Estimates for ideal, clean interfaces

- FePd(101) [P4/mmm]/Pt2Te3(0001) [R-3m] junction: surrogate r2SCAN+rVV10 separation work 1.47 J m⁻²
- P6/mmm YB2(10-11) on P63/mmc Zr(10-11): surrogate r2SCAN+rVV10 separation work 3.16 J m⁻²
- ZnF2(110) [P4_2/mnm]/BAs(110) [F-43m] junction: surrogate r2SCAN+rVV10 separation work 0.65 J m⁻²
- Pm-3m NiAl(110) on Pnma Na2S5(110): surrogate r2SCAN+rVV10 (remark: this method failed a lab check: work of separation) separation work 1.2 J m⁻²
- PbSe(100) [Fm-3m]/KAlF4(001) [P4/mbm] junction: surrogate r2SCAN+rVV10 separation work 0.17 J m⁻²
- HfB12(111) [Fm-3m]/ZrTe(10-11) [P-6m2] junction: surrogate r2SCAN+rVV10 separation work 3.82 J m⁻²
- CeO2(110) [Fm-3m]/BaCO3(001) [Pnma] junction: surrogate r2SCAN+rVV10 separation work 1.07 J m⁻²
- P21 HfZrO4(10-2) [ferroelectric hafnia (210)] on Pcca BiGaO3(001): surrogate r2SCAN+rVV10 separation work 1.56 J m⁻²